Rough figures, taken from calculations and perturbed at random

4H-SiC (P63mc), O on C's site next to O on C's site by approximate HSE06 -> binding energy (positive if they attract) (between neutral defects) 0.91 eV
zinc blende Si0.5Ge0.5, germanium-site vacancy complexed with substitutional carbon on the silicon site, alloy in an ordered configuration by approximate HSE06 (remark: C_Si–v_Ge(0) can rearrange into a lower defect; C_Si(0) can rearrange into a lower defect; v_Ge(0) can rearrange into a lower defect) -> binding energy (positive if they attract) (between neutral defects) 0.39 eV
beta-trisilicon tetranitride (P6_3/m, hexagonal), nitrogen-site vacancy complexed with substitutional titanium on the silicon site by approximate HSE06 -> binding energy (positive if they attract) (Ti_Si(0) + v_N(+1) → Ti_Si–v_N(+1)) 1.11 eV
magnesium monoxide (MgO), substitutional lithium on the magnesium site complexed with substitutional fluorine on the oxygen site by approximate HSE06 -> binding energy (positive if they attract) (between neutral defects) 6.78 eV
monoclinic ZrO2 (P21/c), Cl on O's site next to Sc on Zr's site by approximate HSE06 -> binding energy (positive if they attract) (between neutral defects) 4.91 eV
germanium (Ge), substitutional bismuth dopant complexed with a substitutional aluminum dopant by approximate HSE06 -> binding energy (positive if they attract) (between neutral defects) 1.19 eV
diamond cubic Si (Fd-3m), interstitial N next to interstitial N by approximate HSE06 -> binding energy (positive if they attract) (N_i(0) + N_i(0) → N_i–N_i(0)) 4 eV
ordered Hf0.5Zr0.5O2 (Pc, monoclinic), substitutional lanthanum on the hafnium site complexed with substitutional gallium on the hafnium site, alloy in an ordered configuration by approximate HSE06 (remark: the host may rearrange around Ga_Hf–La_Hf(0)) -> binding energy (positive if they attract) (Ga_Hf(0) + La_Hf(0) → Ga_Hf–La_Hf(0)) 1.22 eV
A-type lanthanum sesquioxide, substitutional silicon on the lanthanum site complexed with substitutional hafnium on the lanthanum site by approximate HSE06 -> binding energy (positive if they attract) (Hf_La(+1) + Si_La(+1) → Hf_La–Si_La(+2)) 0.67 eV
bixbyite diindium trioxide, substitutional silicon on the indium site complexed with substitutional gallium on the indium site by approximate HSE06 -> binding energy (positive if they attract) (Ga_In(0) + Si_In(+1) → Ga_In–Si_In(+1)) 0.04 eV
monoclinic hafnium(IV) oxide, fluorine at an interstitial site complexed with substitutional yttrium on the hafnium site by approximate HSE06 (remark: Y_Hf–F_i(0) can rearrange into a lower defect; the host may rearrange around Y_Hf–F_i(0); Y_Hf–F_i can rearrange into a lower defect; the host may rearrange around F_i(0); F_i can rearrange into a lower defect) -> binding energy (positive if they attract) (between neutral defects) 0.98 eV
sinoite (disilicon dinitride oxide), oxygen on the nitrogen site complexed with nitrogen on the oxygen site by approximate HSE06 -> binding energy (positive if they attract) (between neutral defects) 3.16 eV
quartz (silicon(IV) oxide) (P3_221, trigonal), fluorine at an interstitial site complexed with substitutional zirconium on the silicon site by approximate HSE06 (remark: Zr_Si–F_i can rearrange into a lower defect; F_i can rearrange into a lower defect) -> binding energy (positive if they attract) (between neutral defects) 0.97 eV
zinc-blende GaAs (F-43m), As on Ga's site next to Ga on As's site by approximate HSE06 -> binding energy (positive if they attract) (As_Ga(+2) + Ga_As(-1) → As_Ga–Ga_As(+1)) 1.77 eV
tungstenite (tungsten(IV) sulfide) (P6_3/mmc, hexagonal), tungsten-site vacancy complexed with substitutional chlorine on the sulfur site by approximate HSE06 -> binding energy (positive if they attract) (Cl_S(0) + v_W(-2) → Cl_S–v_W(-2)) 2.65 eV
sapphire (aluminum(III) oxide), substitutional calcium on the aluminum site complexed with substitutional carbon on the oxygen site by approximate HSE06 (remark: the host may rearrange around C_O–Ca_Al(+2)) -> binding energy (positive if they attract) (C_O(+3) + Ca_Al(-1) → C_O–Ca_Al(+2)) 2.65 eV
cubic yttrium sesquioxide, substitutional germanium on the yttrium site complexed with substitutional calcium on the yttrium site by approximate HSE06 -> binding energy (positive if they attract) (Ca_Y(0) + Ge_Y(+1) → Ca_Y–Ge_Y(+1)) 1 eV
zinc-blende CdTe (F-43m), Ga on Cd's site next to a vacancy of Cd by approximate HSE06 -> binding energy (positive if they attract) (Fermi level at the conduction band's bottom) 0.82 eV
fluorite calcium difluoride, hydrogen at an interstitial site complexed with a fluorine-site vacancy by approximate HSE06 (remark: the atom fills the vacancy) -> binding energy (positive if they attract) (between neutral defects) 4.46 eV
indium monophosphide (InP), substitutional cadmium on the indium site complexed with substitutional carbon on the phosphorus site by approximate HSE06 (remark: C_P–Cd_In(+2) can rearrange into a lower defect; the host may rearrange around C_P–Cd_In(+2); C_P–Cd_In can rearrange into a lower defect) -> binding energy (positive if they attract) (Fermi level at the valence band's top) 0.17 eV
indium gallium zinc oxide (InGaZnO4) (P2/m, monoclinic), gallium-site vacancy complexed with substitutional magnesium on the zinc site, alloy in an ordered configuration by approximate HSE06 (remark: v_Ga can rearrange into a lower defect) -> binding energy (positive if they attract) (Mg_Zn(0) + v_Ga(-3) → Mg_Zn–v_Ga(-3)) -0.38 eV
HfSiO4 (I41/amd), La on Hf's site next to Si on Hf's site by approximate HSE06 -> binding energy (positive if they attract) (La_Hf(-1) + Si_Hf(-2) → La_Hf–Si_Hf(-3)) -0.68 eV
rhombohedral lanthanum aluminium oxide, substitutional strontium on the lanthanum site complexed with substitutional calcium on the lanthanum site by approximate HSE06 -> binding energy (positive if they attract) (Ca_La(0) + Sr_La(0) → Ca_La–Sr_La(0)) 0.11 eV
aluminium nitride (AlN), substitutional yttrium on the aluminum site complexed with substitutional oxygen on the nitrogen site by approximate HSE06 -> binding energy (positive if they attract) (O_N(+1) + Y_Al(0) → O_N–Y_Al(+1)) 0.58 eV